ML estimates for real and hypothetical materials (not calculations):

Calculations on Ag2BiCu6La6Mg13 (I4/mmm) with ML-DFT-r2SCAN yield a formation energy of -0.22 eV per atom.
With ML-DFT-HSE06, we obtain for ScOF (Pca21) a predicted band gap of 6.41 eV.
Calculations on amorphous Ti48Si34Nb18 with ML-DFT-r2SCAN (remark: a learned potential made the glass) yield a density of 5.15 g/cm³.
With ML-DFT-HSE06, we obtain for Mg2O4Se2SnTi (R3) an electronic permittivity of 5.50.
With ML-HSE06 with spin–orbit coupling, we obtain for Zn0.5Cd0.5Se/In0.5Ga0.5As on InP(001) (remark: this method failed a lab check) a hole barrier from the first layer into the second of -0.84 eV.
With ML-DD-RSH-CAM, we obtain for Sn substituting for In (Sn_In) in ordered AgIn0.5Al0.5Te2 (I-4) (remark: further charges may be stable) a transition level above valence band (+1/0) of 1.15 eV.
With ML-r²SCAN with hybrid band edges, we obtain for amorphous Tm0.7La0.3O1.5 on 4H-SiC (remark: a learned potential made the glass; this method failed a lab check; 4f levels left out) an electron barrier of 0.04 eV.
Calculations on NiPdPtSn4Sr (P-3m1) with ML-DFT-r2SCAN yield a formation energy of -0.53 eV per atom.